# Learned estimates of DFT results for known or invented materials (not first-principles results)

ML-DFT-HSE06 gives La4 N2 Te3 [Pnma] an estimated band gap of 1.7 eV.
ML-DFT-HSE06 gives Ge1 Hf4 P1 [P4/mcc] an estimated band gap of 0.0 eV.
ML-DFT-HSE06 predicts that potassium iridium oxide (KIrO$_{3}$) [P$\bar{3}$1c] has an estimated band gap of 1.1 eV.
ML-DFT-HSE06 gives the Ta-Cu-Zn-Sn compound Ta$_{2}$Cu$_{2}$Zn$_{3}$Sn [I$\bar{4}$2d] an estimated band gap of 0.0 eV.